Estimates, from a fitted model

compound | ML-estimated band gap [electron volts]
Sn0.1Eu0.9S | 1.53
Nd<sub>2</sub>PS<sub>7</sub>Tb | 2.48
CdICl | 4.20
MnTe<sub>2</sub>O<sub>6</sub> | 2.50
Rb<sub>3</sub>BaP<sub>3</sub>Se<sub>10</sub> | 2.28
Zn0.75Hg0.25S | 2.41
K2Ta4O11 (space group Pnna) | 3.96
Na<sub>2</sub>Zn<sub>3</sub>S<sub>4</sub> | 3.57
K<sub>5</sub>AlSe<sub>4</sub> | 2.88
AgGaSeTe (space group I-42d, tetragonal) | 1.44
GeBi<sub>3.5</sub>Sb<sub>0.5</sub>Te<sub>7</sub> | 0.21
Y<sub>2</sub>SeO<sub>2</sub> | 3.69
Li3InAs2 | 1.09
Lu2ZnS4 | 2.75
Ce3GaTiS7 (space group P63) | 1.28
Rb<sub>1.54</sub>Cu<sub>3.02</sub>Ti<sub>4.98</sub>O<sub>16</sub> | 1.79
AlAs<sub>0.6</sub>P<sub>0.4</sub> | 2.14
Rb<sub>0.05</sub>Na<sub>0.95</sub>SbSe<sub>2</sub> | 1.39
Ba<sub>2</sub>SnTe<sub>2</sub>S<sub>2</sub> | 1.45
Gd<sub>3</sub>MoBr<sub>3</sub>O<sub>6</sub> | 2.82
CdHSO2 | 3.92
LiBi<sub>3</sub>F<sub>10</sub> | 4.66
Cs3Sb0.16Bi1.84Cl9 | 3.06
LiIrO<sub>2</sub> | 2.04
Hf0.2Zr0.8S2 | 1.71
Y<sub>2</sub>NiSnO<sub>6</sub> (space group P2<sub>1</sub>/c, monoclinic) | 3.47
Li<sub>2</sub>NiSn<sub>3</sub>S<sub>7.98</sub>O<sub>0.02</sub> | 1.31
Ga1.1HgIn0.9Se4 (space group I-4) | 1.74
Cs0.9Rb0.1Br | 6.91
Si<sub>0.1</sub>Sn<sub>0.9</sub>S<sub>2</sub> (space group P-3m1, trigonal) | 2.22
Rb2CuI2Br2 | 1.53
CaTi<sub>2</sub>(PO<sub>5</sub>)<sub>2</sub> | 3.32